{"compound": "orthorhombic ordered Sc0.5In0.5N", "space_group": "Pmc2_1", "system": "(120)-oriented surface", "method": "an ML model of the study of adsorption in HSE06 (starting from r2SCAN's structures)", "adsorption energy of H by HSE06 [eV]": -1.05}
{"compound": "MgTi2Ta2N6", "space_group": "C2/m", "system": "(001) surface", "method": "ML-DFT-r2SCAN", "adsorption energy of S by r2SCAN [eV]": -1.25}
{"compound": "tetragonal Na2CaSnO4", "space_group": "I-4", "system": "(100)-oriented surface", "method": "an ML model of the study of adsorption in HSE06 (starting from r2SCAN's structures)", "adsorption energy of OH by HSE06 [eV]": 1.07}
{"compound": "orthorhombic TiTa3C4", "space_group": "Cmmm", "system": "(201)-oriented surface", "method": "ML-RPBE", "adsorption energy of O by RPBE [eV]": 0.12}
{"compound": "orthorhombic SrLiPd", "space_group": "Pnma", "system": "(101)-oriented surface", "method": "ML-RPBE", "adsorption energy of O by RPBE [eV]": -1.64}
{"compound": "cubic Mo7C8", "space_group": "Fm-3m", "system": "(100)-oriented surface", "method": "ML-RPBE", "adsorption energy of O by RPBE [eV]": 0.17}
{"compound": "hexagonal GaY3N2", "space_group": "P6_3/mmc", "system": "(0001)-oriented surface", "method": "ML-DFT-r2SCAN", "adsorption energy of N by r2SCAN [eV]": -2.42}
{"compound": "tetragonal Mg2VNi9", "space_group": "P4/mmm", "system": "(115)-oriented surface", "method": "an ML model of the study of adsorption in HSE06+D4 (starting from r2SCAN's structures)", "adsorption energy of S by HSE06+D4 [eV]": -2.88}
{"compound": "orthorhombic Cu5Au6Si", "space_group": "Immm", "system": "(001)-oriented surface", "method": "an ML model of the study of adsorption in HSE06+D4 (starting from r2SCAN's structures)", "adsorption energy of CO by HSE06+D4 [eV]": -0.59}
{"compound": "orthorhombic Ca2AgZn2", "space_group": "Immm", "system": "(112)-oriented surface", "method": "an ML model of the study of adsorption in HSE06+D4 (starting from r2SCAN's structures)", "adsorption energy of CO by HSE06+D4 [eV]": -0.92}
{"compound": "Ti8Ge2Sb", "space_group": "C2/m", "system": "(40-1) surface", "method": "ML-RPBE", "adsorption energy of O by RPBE [eV]": -3.17}
{"compound": "orthorhombic Mg2TiSi3Ni3", "space_group": "Pnma", "system": "(210)-oriented surface", "method": "ML-DFT-r2SCAN", "adsorption energy of O by r2SCAN [eV]": -1.77}